ML estimates for materials that may not exist (not first-principles results).

When amorphous Al41La40Hf19 oxynitride with 5% N is calculated with ML-r²SCAN+rVV10 (remark: a learned potential made the glass), the modulus of elasticity is 104 GPa.
When amorphous La–Si–As–Se (36 at.% La, 22 at.% Si, 14 at.% As and 28 at.% Se) is calculated with ML-r²SCAN+rVV10 (remark: a learned potential made the glass), the modulus of elasticity is 50 GPa.
We ran ML-r²SCAN+rVV10 on amorphous HfCaOx (Hf:Ca = 81:19) (remark: a learned potential made the glass) and found that its modulus of elasticity is 132 GPa.
We ran ML-r²SCAN+rVV10 on amorphous La0.47Al0.33Si0.2Ox (remark: a learned potential made the glass) and found that its modulus of elasticity is 86 GPa.
We ran ML-r²SCAN+rVV10 on amorphous Al0.35Ti0.33La0.32Ox (remark: a learned potential made the glass) and found that its modulus of elasticity is 103 GPa.
We ran ML-r²SCAN+rVV10 on amorphous Ge0.35Si0.31Sn0.29Sc0.05Ox (remark: a learned potential made the glass) and found that its modulus of elasticity is 69 GPa.
We ran ML-r²SCAN on amorphous Zr–Pd–N (77 at.% Zr, 12 at.% Pd and 11 at.% N) (remark: a learned potential made the glass; the modulus is about 15% above a fully relaxed glass's) and found that its modulus of elasticity is 86 GPa.
We ran ML-r²SCAN+rVV10 on amorphous titanium zirconium hafnium oxide (Zr/(Ti+Zr+Hf) = 0.18, Hf/(Ti+Zr+Hf) = 0.07) (remark: a learned potential made the glass) and found that its modulus of elasticity is 130 GPa.